Machine-learning estimates, not calculations

Formula; Functional; Remark; Ideal work of separation (W_sep) [J m-2]
GaN(0001)B [P6₃mc]/ZnO(0001)A [P6₃mc] stack; estimated r2SCAN+rVV10; -; 5.1
Pa-3 PdAs2(110) on Pm-3m Sc3InN(110); estimated r2SCAN+rVV10; -; 2.81
P-3m1 ZrSe2(0001) on Fm-3m RbCl(100); estimated r2SCAN+rVV10; -; 0.2
Ta₅B₆(010) [Cmmm]/WP₂(010) [Cmc2₁] stack; estimated r2SCAN+rVV10; -; 3.02
Cmcm ScGe(001) on Im-3m Na(100); estimated r2SCAN+rVV10; -; 0.85
MoB(001) [I4₁/amd]/BeO₂H₂(001) [P2₁2₁2₁] stack; estimated r2SCAN+rVV10; this method failed a lab check: work of separation; 0.84
V₃Ge(111) [Pm3̄n]/W(110) [Im3̄m] stack; estimated r2SCAN+rVV10; -; 5.03
Fm-3m LaH2(110) on Pmn21 TaIrTe4(001); estimated r2SCAN+rVV10; -; 0.97
Fm-3m Th(100) on Pnma Co2Si(001); estimated r2SCAN+rVV10; -; 3.86
TiIr₃(100) [Pm3̄m]/VTc(110) [Pm3̄m] stack; estimated r2SCAN+rVV10; -; 5.83
Fm-3m Rh(110) on P63/mmc MoSe2(0001); estimated r2SCAN+rVV10; this method failed a lab check: work of separation; 1.48
PbTi₃O₇(001) [P2₁/m]/La₂O₃(0001) [P3̄m1] stack; estimated r2SCAN+rVV10; -; 1.94